Q: What does ML-r2SCAN+rVV10 give for amorphous Ti53N35Si12 oxide (remark: a learned potential made the glass)?
A: The Young's modulus of elasticity is 74 GPa.

Task: estimate the ML-r2SCAN+rVV10 result for glassy Si₄₁B₃₅C₂₄ (2.679 g/cc) (remark: a learned potential made the glass).
Answer: Young's modulus of elasticity 237 GPa

Q: What does ML-r²SCAN give for melt-quenched amorphous Fe₅₁Co₃₉Y₁₀ (at.%) (remark: a learned potential made the glass; the modulus is about 15% above a fully relaxed glass's)?
A: The Young's modulus of elasticity is 122 GPa.

Q: What does ML-r2SCAN+rVV10 give for glassy (Ta₂O₅)₀.₅₄₂(Al₂O₃)₀.₃₂₇(ZrO₂)₀.₁₃₁ (remark: a learned potential made the glass)?
A: The Young's modulus of elasticity is 104 GPa.

Q: What does ML-r2SCAN+rVV10 give for glassy Ge₁₇Te₄₆Se₃₇ (at.%) (remark: a learned potential made the glass)?
A: The Young's modulus of elasticity is 16.6 GPa.

Task: estimate the ML-r²SCAN result for melt-quenched amorphous Fe₅₂Zr₂₅Co₂₃ (at.%) (remark: a learned potential made the glass; the modulus is about 15% above a fully relaxed glass's).
Answer: Young's modulus of elasticity 120 GPa

Task: estimate the ML-r²SCAN result for amorphous Zr71Si29 (remark: a learned potential made the glass; the modulus is about 15% above a fully relaxed glass's).
Answer: Young's modulus of elasticity 117 GPa

Task: estimate the ML-r2SCAN+rVV10 result for glassy Hf₀.₅₅Y₀.₃₈Al₀.₀₇O₁.₂₉N₀.₃₂ (remark: a learned potential made the glass).
Answer: Young's modulus of elasticity 135 GPa

Q: What does ML-r2SCAN+rVV10 give for glassy (B₂O₃)₀.₃₇₈(Al₂O₃)₀.₂₄₄(SiO₂)₀.₃₁₉(P₂O₅)₀.₀₅₉ (remark: a learned potential made the glass)?
A: The Young's modulus of elasticity is 53 GPa.

Task: estimate the ML-r2SCAN+rVV10 result for glassy ZnO–MgO–In₂O₃ (80.2 mol% ZnO, 18.3 mol% MgO, 1.5 mol% In₂O₃) (remark: a learned potential made the glass).
Answer: Young's modulus of elasticity 94 GPa

Q: What does ML-r2SCAN+rVV10 give for glassy (TeO₂)₀.₇₉₈(Ta₂O₅)₀.₁₅₆(TiO₂)₀.₀₄₆ (remark: a learned potential made the glass)?
A: The Young's modulus of elasticity is 58 GPa.

Q: What does ML-r2SCAN+rVV10 give for glassy Sb₅₅Se₂₄S₂₁ (at.%) (remark: a learned potential made the glass)?
A: The Young's modulus of elasticity is 23.2 GPa.

Task: estimate the ML-r2SCAN+rVV10 result for glassy Ge₃₇Te₂₅Se₃₈ (at.%) (remark: a learned potential made the glass).
Answer: Young's modulus of elasticity 21.0 GPa

Task: estimate the ML-r2SCAN+rVV10 result for glassy Al₀.₈₃Si₀.₁₇O₁.₁₉N₀.₂₆ (remark: a learned potential made the glass).
Answer: Young's modulus of elasticity 164 GPa

Q: What does ML-r2SCAN+rVV10 give for glassy Ge₂As₂₇Sb₇Se₆₄ (at.%) (remark: a learned potential made the glass)?
A: The Young's modulus of elasticity is 15.2 GPa.

Q: What does ML-r2SCAN+rVV10 give for amorphous Zr55Al29Sc16 oxide (remark: a learned potential made the glass)?
A: The Young's modulus of elasticity is 143 GPa.

Q: What does ML-r2SCAN+rVV10 give for glassy (Nb₂O₅)₀.₅₅(Ta₂O₅)₀.₃₅(Al₂O₃)₀.₀₅(B₂O₃)₀.₀₅ (remark: a learned potential made the glass)?
A: The Young's modulus of elasticity is 72 GPa.

Task: estimate the ML-r2SCAN+rVV10 result for glassy Si₀.₅₈Al₀.₄₂O₀.₄₇N₀.₈₈ (remark: a learned potential made the glass).
Answer: Young's modulus of elasticity 202 GPa

Task: estimate the ML-r2SCAN+rVV10 result for glassy P₂O₅–SiO₂–Li₂O (64.4 mol% P₂O₅, 30.5 mol% SiO₂, 5.1 mol% Li₂O) (remark: a learned potential made the glass).
Answer: Young's modulus of elasticity 54 GPa

Q: What does ML-r2SCAN+rVV10 give for glassy Ge₂₈Si₂₂Te₅₀ (at.%) (remark: a learned potential made the glass)?
A: The Young's modulus of elasticity is 27.9 GPa.

Task: estimate the ML-r²SCAN result for melt-quenched amorphous Co₅₁Ta₂₅B₂₄ (at.%) (remark: a learned potential made the glass; the modulus is about 15% above a fully relaxed glass's).
Answer: Young's modulus of elasticity 210 GPa

Task: estimate the ML-r2SCAN+rVV10 result for glassy (Ta₂O₅)₀.₃₀₇(Ga₂O₃)₀.₂₆₈(TiO₂)₀.₄₂₅ (remark: a learned potential made the glass).
Answer: Young's modulus of elasticity 96 GPa

Task: estimate the ML-r2SCAN+rVV10 result for melt-quenched amorphous Cr₈₂Zr₁₈ (at.%, 2.207 g/cc) (remark: a learned potential made the glass).
Answer: Young's modulus of elasticity 107 GPa

Q: What does ML-r2SCAN+rVV10 give for amorphous Sb39Si54Se7 (remark: a learned potential made the glass)?
A: The Young's modulus of elasticity is 56 GPa.

Task: estimate the ML-r2SCAN+rVV10 result for amorphous Ge50S35Se15 (remark: a learned potential made the glass).
Answer: Young's modulus of elasticity 33.5 GPa

Task: estimate the ML-r2SCAN+rVV10 result for glassy Ti₂₈Ge₁₂Te₃₉Se₂₁ (at.%) (remark: a learned potential made the glass).
Answer: Young's modulus of elasticity 33.0 GPa

Task: estimate the ML-r2SCAN+rVV10 result for glassy (B₂O₃)₀.₅₁₅(SiO₂)₀.₂₅₈(GeO₂)₀.₂₂₇ (remark: a learned potential made the glass).
Answer: Young's modulus of elasticity 31.6 GPa

Task: estimate the ML-r²SCAN result for melt-quenched amorphous Ca₃₉Mg₃₀Si₃₁ (at.%) (remark: a learned potential made the glass; the modulus is about 15% above a fully relaxed glass's).
Answer: Young's modulus of elasticity 44.0 GPa

Q: What does ML-r2SCAN+rVV10 give for glassy (Ga₂O₃)₀.₂₀₉(SiO₂)₀.₄₁₈(SnO₂)₀.₂₇₅(P₂O₅)₀.₀₉₈ (remark: a learned potential made the glass)?
A: The Young's modulus of elasticity is 74 GPa.

Task: estimate the ML-r2SCAN+rVV10 result for glassy (SiO₂)₀.₇₅(P₂O₅)₀.₀₈₇(CaO)₀.₁₆₃ (remark: a learned potential made the glass).
Answer: Young's modulus of elasticity 60 GPa

Task: estimate the ML-r2SCAN+rVV10 result for melt-quenched amorphous Zr₆₆Ga₃₄ (at.%) (remark: a learned potential made the glass).
Answer: Young's modulus of elasticity 97 GPa

Task: estimate the ML-r2SCAN+rVV10 result for glassy Ge₄Sb₅₄Se₄₂ (at.%) (remark: a learned potential made the glass).
Answer: Young's modulus of elasticity 23.1 GPa